# Surrogate-model predictions

According to ML-DFT (r2SCAN), a (001)-oriented Co₄Sc₃Ta surface (space group I4/mmm) has an energy of adsorption of OH (r²SCAN meta-GGA) of -2.36 eV.
At the ML-RPBE level, a (210)-oriented CoFe₂Ni surface (space group Pmn2₁) shows a H adsorption energy (RPBE) of -0.47 eV.
According to ML-RPBE, a (001)-oriented S₈Sr₃Y₄ surface (space group C2/m) has a H adsorption energy (RPBE) of -0.17 eV.
At the ML model of the study of adsorption in HSE06 (starting from r²SCAN's structures) level, a (101)-oriented La₅NS₄ surface (space group P2₁/m) shows a DFT-HSE06 adsorption energy of atomic oxygen of -2.03 eV.
According to ML-RPBE, the (301) surface of Mg9NpAlCo2 (space group I4/mmm) has a H adsorption energy (RPBE) of -0.42 eV.
According to ML-RPBE, a (0001)-oriented Cu₂MnO₆Pd surface (space group P6₃22) has a H adsorption energy (RPBE) of -1.48 eV.
According to an ML model of the study of adsorption in HSE06 (starting from r²SCAN's structures), a (001)-oriented In₂O₁₈V₅Zr₃ surface (space group P-1) has an adsorption energy E_ads of CO calculated with the HSE06 hybrid functional of -0.36 eV.
At the ML-DFT (r2SCAN) level, a (100)-oriented AlGaGeMg surface (space group Pm) shows a F adsorption energy (r2SCAN) of -1.85 eV.